Q: What does ML-r²SCAN+rVV10 give for Rb2Hg3S4 (R3m)?
A: The Poisson ratio (ν) is 0.315.

Task: estimate the ML-r²SCAN+rVV10 result for SrBa$_{2}$S$_{3}$ (#164).
Answer: Poisson ratio (ν) 0.252

Task: estimate the ML-DFT (r2SCAN) result for Nb$_{3}$ScO$_{9}$ (#62).
Answer: Poisson ratio (ν) 0.243

Task: estimate the ML-DFT (r2SCAN) result for Fe$_{2}$Ni$_{2}$Mo (#12).
Answer: Poisson ratio (ν) 0.331

Q: What does ML-r²SCAN+U give for InMnF7 (P21/c)?
A: The Poisson ratio (ν) is 0.225.

Task: estimate the ML-r²SCAN+rVV10 result for CuGd$_{2}$KSe$_{4}$ (#63).
Answer: Poisson ratio (ν) 0.266

Task: estimate the ML-r²SCAN+rVV10 result for Y$_{2}$GeTe$_{4}$ (#227).
Answer: Poisson ratio (ν) 0.410

Task: estimate the ML-DFT (r2SCAN) result for Li$_{6}$O$_{5}$AsCl (#216).
Answer: Poisson ratio (ν) 0.279